# Machine-learning estimates for possibly hypothetical materials

ML-r2SCAN run on MgTa2O6 (P-31m) finished: estimated E_gap = 4.2 eV
ML-r2SCAN run on LiCa3Mg6SnP7 (P2/m) finished: estimated E_gap = 1.1 eV
ML-r2SCAN run on Ba3LaHf2Ti2O12 (P-3m1) finished: estimated E_gap = 0.0 eV
ML-r2SCAN+D4 run on Y2Hg2Se5 (P-3m1) finished: estimated E_gap = 0.6 eV